A machine-learned model estimated all of the following values to approximate the stated functional; they are not calculations or measurements. Some random noise has been added.

What does estimated HSE06 give for the binding energy (separated minus paired, all defects neutral) of the Na interstitial adjacent to one Na atom in an interstitial position in silicon? about 0.9 eV.
We report the estimated HSE06 cluster binding energy (isolated neutral vacancy and dopants minus the neutral cluster) for the vacancy-centred GaTe2V cluster in Ge as about 5.1 eV.
When a cluster of two B and one Sb substituted next to a vacancy in Ge is treated with estimated HSE06, the total binding energy (fully separated minus clustered, neutral charge states throughout) is 1.4 eV.
If estimated HSE06 is used for the nearest-neighbour pair of an extra Fe atom between lattice sites and Au at an interstitial site in germanium, the resulting binding energy (separated minus paired, all defects neutral) is about 1.28 eV.
For a vacancy with two Sn and two C on neighbouring lattice sites in silicon (remark: all defects neutral), estimated HSE06 gives the total cluster binding energy as 2.7 eV.
For the neutral-pair binding energy (positive when the pair is more stable than its separate neutral parts) of the Sr_Si substitutional defect and an interstitial S atom on neighbouring sites in SiGe (F-43m), estimated HSE06 yields 2.13 eV.
The estimated HSE06 functional places the pair binding energy (neutral charge states, negative if unbound) for silicon with W at a site normally held by Si sitting right next to substitutional Zr at 2.5 eV.
Turning to the F_Ge substitutional defect directly beside the C interstitial in SiGe, ordered as zinc blende (the real alloy is random), the estimated HSE06 pairing energy (isolated neutral defects minus neutral pair, positive if bound) amounts to 3.68 eV.
Checked the estimated HSE06 pair dissociation energy (energy needed to split the neutral pair into isolated neutral defects) for the nearest-neighbour configuration of one F atom in place of a host Si atom and Ag on the Si sublattice in silicon and got about 2.7 eV.
In the estimated HSE06 description of interstitial Ta immediately neighbouring a substitutional Zn atom in Ge, the neutral-pair binding energy (positive when the pair is more stable than its separate neutral parts) is about 2.0 eV.
For Bi occupying one Ge site immediately neighbouring O at an interstitial site in SiGe, the binding energy (neutral pair relative to its separate neutral parts, positive if bound) at the estimated HSE06 level of theory is about 0.4 eV.
Estimated HSE06 pair dissociation energy (energy needed to split the neutral pair into isolated neutral defects) for the O-on-Ge substitution and the Be-on-Si substitution in adjacent positions in the SiGe, ordered as zinc blende (the real alloy is random) lattice: 1.8 eV.
Question: For Cr occupying one Si site with interstitial Fe as its nearest neighbour in silicon, what is the defect binding energy (pair and separate parts all uncharged, positive means bound) in estimated HSE06? Answer: 2.0 eV.
